# ML estimates for real and hypothetical materials (not first-principles results)

Ca2Ni5Ga4 (space group Fmmm) by ML-r2SCAN -> states at the Fermi level 0.46 per eV per atom
Y3Pd (space group Pnma) by ML-r2SCAN -> states at the Fermi level 1.0 per eV per atom
Zr5As2Si2 (space group Cmce) by ML-r2SCAN -> states at the Fermi level 0.34 per eV per atom
Y2Ir4HoSn3 (space group P-4m2) by ML-r2SCAN -> states at the Fermi level 0.53 per eV per atom
MgRh2As2 (space group P4/nmm) by ML-r2SCAN -> states at the Fermi level 0.44 per eV per atom
Ba2Ni5Ge4 (space group Cmce) by ML-r2SCAN -> states at the Fermi level 0.51 per eV per atom
In3WO6 (space group Pm) by ML-r2SCAN -> states at the Fermi level 0.054 per eV per atom
Zr3Al10Ga5Pt18 (space group P-4) by ML-r2SCAN -> states at the Fermi level 0.26 per eV per atom
Mn2V16O3 (space group P2/m) by ML-r2SCAN -> states at the Fermi level 0.7 per eV per atom
AsRhBi3 (space group Pmn21) by ML-r²SCAN+rVV10 -> states at the Fermi level 0.41 per eV per atom
Fe3PtGa4 (space group Pmmm) by ML-r2SCAN -> states at the Fermi level 0.37 per eV per atom
Ca8NiAu2 (space group C2/m) by ML-r2SCAN -> states at the Fermi level 0.70 per eV per atom
SiCuGa (space group P63mc) by ML-r2SCAN -> states at the Fermi level 0.20 per eV per atom
Ni2Bi3TeSeS7 (space group I4mm) by ML-r2SCAN -> states at the Fermi level 0.19 per eV per atom
Ag5In (space group C2/m) by ML-r2SCAN -> states at the Fermi level 0.27 per eV per atom
MgLa3Pd8 (space group R3m) by ML-r2SCAN -> states at the Fermi level 0.40 per eV per atom